Surrogate-model predictions

Q: What does estimated HSE06 give for substitutional In on the W site and one O atom in an interstitial position side by side in bulk 2H-WSe2?
A: The equilibrium binding energy at mid-gap is 0.05 eV.